Within ML-HSE06 hybrid DFT, PdPt₆Sb (P4/mmm) is found to have an estimated band gap Eg of 0.00 eV.